Estimates, from a fitted model

Columns: ML-estimated band gap [eV]; ML-estimated tensile modulus [GPa]; ML-estimated dielectric constant; ML-estimated Debye temperature [kelvin]
K2MnNb2O7, 2.59 95 17.1 383
Sr$_{2}$P$_{0.25}$V$_{0.75}$N$_{3}$, 2.07 109 15.6 382
Ag1 As1 Na2 S4, 2.32 26.6 9.5 217
GeO, 1.97 74 14.2 380
MnO$_{0.5}$H$_{1.5}$ (P4$_{2}$/mnm), 3.43 100 12.2 512
Ga$_{0.93}$Hg$_{0.07}$Sb$_{0.95}$Te$_{0.05}$, 0.62 73 17.1 248
Ce$_{4}$Si$_{0.15}$Ge$_{2.85}$O$_{12}$, 3.35 146 14.4 414
CuOSeBr2, 2.33 25.9 7.3 156
Li$_{2}$In$_{0.8}$Ga$_{1.2}$GeS$_{6}$, 3.51 49.7 8.5 295
Ag2 Al2 O1 S3, 3.02 62 8.5 273
In3 K3 Se20 Si7, 2.41 31.8 10.3 186
Zn$_{0.02}$Cd$_{0.98}$Se, 1.74 43.1 9.6 184
Bi4 Cl2 O20 S1 Si3, 4.15 59 17.2 284
CdGa$_{2}$Se$_{0.4}$S$_{3.6}$, 3.24 61 9.0 274
SrGa2Ge4Ir4, 0.30 176 30.2 290
As1 Er4 I11 Te10, 1.13 24.5 12.1 131
Ba$_{3}$Ho$_{2}$P$_{3.95}$S$_{16}$W$_{0.05}$ (Pbcn), 3.02 42.2 10.5 240
Ag3 Br4 Cs2 I5 Se1, 1.42 15.3 8.6 106
Ba1 S2 Ti1, 0.72 82 14.8 294
Cu3As2Rb2O8.64S0.36, 2.75 48.2 7.5 277
BaCuGe2O6, 2.86 86 9.0 345
Rb$_{3}$CeN$_{17.1}$O$_{0.9}$, 3.87 24.9 5.6 228
Mn$_{0.7}$Zn$_{0.3}$GeN$_{2}$, 2.64 194 11.2 531
As2 Cl3 Hg4 (Pa$\bar{3}$), 1.82 31.1 18.5 136
Ca$_{2}$MnAl$_{0.29}$Ga$_{0.71}$O$_{5}$, 2.13 143 13.1 502
Y6Co2S11, 1.60 85 13.4 319
AlFe0.4B0.6O3, 3.06 282 10.6 818
Rb3AlTe3, 2.78 17.1 7.2 128
Cl4 O1 Te1, 2.71 15.0 4.84 146
K2 O18 Pt1 Sb6, 2.62 138 11.6 387
Ca5Si2As6, 1.22 77 16.0 313
Ag2 O6 Ta1 V1, 2.33 85 63 277